Surrogate-model predictions

surrogate HSE06 predicts that Na at a Hf site next to Si at a Hf site in polar orthorhombic HfO2 has a binding energy (positive if they attract) (Fermi level at the conduction band's bottom) of -0.41 eV.
estimated HSE06 gives the nearest-neighbour pair of substitutional Sn on the Si site and a vacant C site in 4H-SiC a E_B (neutral) of 1.66 eV.